Machine-learning estimates, not calculations

ferroelectric orthorhombic HfO2, Cu at a site normally held by Hf directly beside interstitial Co by estimated HSE06 (remark: shallow levels aren't counted) → 0/-1 thermodynamic level (from VBM) 2.73 eV
4H-SiC, K substituting for Si paired with an empty C lattice site at nearest-neighbour distance by surrogate HSE06 (remark: shallow levels aren't counted) → transition level above valence band (0/-1) 1.61 eV